Formula	Symmetry	Theory	Electronic DOS at the Fermi energy [per eV per atom]
orthorhombic CrCo2B4	Immm	ML-r2SCAN meta-GGA	0.27
tetragonal CaY4	I4/mmm	ML-r2SCAN meta-GGA	0.70
orthorhombic LaGa10Zn2	Fmmm	ML-r2SCAN meta-GGA	0.35
Sb4Ta3O14	C2/c	ML-r2SCAN meta-GGA	0.12
monoclinic La5InGa15Sb3Pd8	Cm	ML-r2SCAN meta-GGA	0.34
orthorhombic MnAu5Al2	Pbam	ML-r2SCAN meta-GGA	0.29
Mg2Zr4ZnGa	R-3m	ML-r2SCAN meta-GGA	0.65
Lu3Nb8O24	Pmm2	ML-r2SCAN+U	0.071
Mg3Zr4Ge12O7	P2/m	ML-r2SCAN meta-GGA	0.09
Zr2Pt3Si4	Cmce	ML-r2SCAN meta-GGA	0.29
tetragonal Zr4NiGe	I422	ML-r2SCAN meta-GGA	1.1
orthorhombic Ca5MgFe2	Immm	ML-r2SCAN meta-GGA	0.68
hexagonal Sr8LaMgAg3	P-6m2	ML-r2SCAN meta-GGA	0.8
hexagonal Ni4AlAs3	P-6m2	ML-r2SCAN meta-GGA	0.52
Y4SiAs2Se	P2/m	ML-r2SCAN meta-GGA	0.12
orthorhombic Mg3RhPd	Cmcm	ML-r2SCAN meta-GGA	0.26
orthorhombic K2MgTb7	Cmmm	ML-r2SCAN meta-GGA	0.9
monoclinic CuTa6W2	C2/m	ML-r2SCAN meta-GGA	0.8
AgSc6Se5	C2/m	ML-r2SCAN meta-GGA	0.40
VPd2Pt	P21/m	ML-r2SCAN meta-GGA	0.70
Hf4Ta5C6	Cm	ML-r2SCAN meta-GGA	0.25
orthorhombic TaCo3B3	Pnma	ML-r2SCAN meta-GGA	0.48
Ca2PdSi3	Fmmm	ML-r2SCAN meta-GGA	0.34
orthorhombic V3Ni2Au3	Immm	ML-r2SCAN meta-GGA	0.68